Formula; Symmetry; Theory; Result
Au4Zn16Nb3Ti; Pm; ML-DFT (r2SCAN); plasma energy in r2SCAN 2.86 eV
Ca2PInPo; P4/mmm; ML-DFT (r2SCAN); plasma frequency 3.04 eV
La5AgMg4; P4/mmm; ML-DFT (r2SCAN); plasma frequency 2.98 eV
Sr7Li7B2Rh2N2; P4/mmm; ML-r2SCAN, from the Fermi surface; mean plasma frequency 2.57 eV
In2Tb2Si2C; C2/m; ML-DFT (r2SCAN); plasma frequency 3.07 eV
Al5ZnCo4; P4/mmm; ML-DFT (r2SCAN); plasma frequency 3.71 eV
V6Pd12In; R-3m; ML-DFT (r2SCAN); plasma frequency 2.00 eV
AlAg4Ge3; R3; ML-DFT (r2SCAN); plasma frequency 4.72 eV
Al2MgHf3O; P-6m2; ML-DFT (r2SCAN); plasma frequency 2.65 eV
NiFeLa2Si4; Amm2; ML-DFT (r2SCAN); plasma frequency 1.99 eV
Ca2IrNiSb4; Amm2; ML-DFT (r2SCAN); plasma frequency 3.77 eV
Mn3Rb3I8Br4; C2/m; ML-r2SCAN+U+rVV10; plasma frequency 1.12 eV